Estimates, from a fitted model

Columns: ML-estimated volume per atom [Å³]; ML-estimated Debye temperature [K]; ML-estimated Young's modulus E [GPa]; ML-estimated shear modulus [GPa]
K2LiAl2F9 = 12.53 440 69 28.5
K2GaP2S7 = 25.4 220 25.7 10.1
Zn3Te4H16C3N2O14 = 11.63 260 29.3 11.4
RbBCl4 = 28.0 150 10.8 4.33
CaGaF5 = 13.90 400 81 31.2
KCdAg3C6As6 = 23.7 170 28.3 10.8
Eu2CuSi2O7 = 13.33 400 125 47.8
H3Cd2BiO6 = 11.36 290 71 26.8
P10Pd19Br18 = 22.3 160 37.5 13.9
Cu2B5BrO9 = 9.35 690 228 90
AlPH9C3Cl3O = 13.78 220 10.3 4.11
K2Na14Zr3O14 = 14.61 450 82 32.9
YbSc2 = 29.5 210 47.9 19.6
Ge0.06Al0.94Tm = 22.5 290 109 43.6
YGa2Pd = 18.32 310 134 51
AsH17C10IO5 = 10.77 250 14.3 5.7